Values estimated by a neural network for real and hypothetical materials:

- AgIn₂AsO₆ [R3, #146]: ML-DFT-r2SCAN transverse acoustic velocity 2.54 km s⁻¹